Surrogate-model predictions

Formula	Method	Remark	Ideal work of separation (W_sep) [J m⁻²]
P-3m1 PtSe2(0001) on P63/mmc InGaO3(10-12)	ML-predicted r2SCAN+rVV10	this method failed a lab check: work of separation	0.42
Im-3m Na(100) on R3m InSe(0001)	ML-predicted r2SCAN+rVV10	this method failed a lab check: work of separation	0.56